Wherever a method is named below, the value is a machine-learned estimate of what it would give, not a calculation or measurement. Some random noise has been added.

At the ML-estimated r2SCAN+rVV10 level, the interfacial work of separation for an interface holding 0.25 ML of Al between Au(001) and Ga2O3(010) (β-gallia structure) (remark: this method failed a lab check: a work of adhesion's change between two substrates) is 2.06 J/m2.
ML-estimated r2SCAN work of separation for a film of W(110) on Si-ended Ti3SiC2(0001) (312 MAX structure) with a sheet density of 1.2e15 Cr atoms per cm² at the interface (remark: not checked against measurements): 4.7 J/m².
Q: What is the ML-estimated r2SCAN interfacial work of separation for Pt(001) on rutile-type RuO2(100) with a sheet density of 1.1e15 F atoms per cm² between them (remark: not checked against measurements)? A: 1.3 J/m2.
Method: ML-estimated r2SCAN+rVV10; property: relaxed film-substrate work of separation; structure: W(110) on aluminium diboride-type ScB2(10-11) with H impurities at 8.4e14 cm⁻² where the two meet (remark: this method has passed no lab check, and failed one on pairs that react); value: 1.93 J/m2.
For the interface between Al(111) and β-silicon nitride-type Si3N4(10-10) containing an amount of B equivalent to 3/4 ML (remark: this method failed its lab check), we find the ML-estimated r2SCAN+rVV10 film-substrate work of separation (including relaxation, with the impurity remaining on the surface where it is more stable) to be about 2.0 J/m2.
In this work, the relaxed interfacial work of separation for Ag(111) in contact with B-ended aluminium diboride-type VB2(0001) across an interface containing F at 5.6 atoms per nm² (remark: not checked against measurements) at the ML-estimated r2SCAN level is 0.6 J/m².
We consider the Ru(0001)/fluorite-type SrF2(110) junction incorporating 4.3 atoms/nm² of N (remark: not checked against measurements), for which the ML-estimated r2SCAN work of separation (relaxed separated slabs minus the joined interface, per unit area, with the impurity on its preferred side) is 0.2 J/m2.
Using ML-estimated r2SCAN+rVV10, we find that the separation energy per unit area (after relaxation, impurity kept on the side that minimizes the energy) for Zn(0001) on rhombohedral trifluoride-type AlF3(11-20) with S at 0.79 monolayer coverage between them (remark: this method failed a lab check: a work of adhesion's change between two substrates) is 0.2 J/m2.
For reference, the ML-estimated r2SCAN+rVV10 relaxed separation work (lower of the values for leaving the impurity on the film or on the substrate) for the Pb(001)/TiO2-ended SrTiO3(001) (cubic perovskite structure) interface with 1 ML of O (remark: this method failed a lab check: a work of adhesion's change between two substrates) is 0.22 J/m².
